A fitted model's guesses for known or invented materials (not simulated directly).

According to ML-r²SCAN, PdTi6S12 (C2/m, #12) has a reflectance (550 nm) of 36.4 %.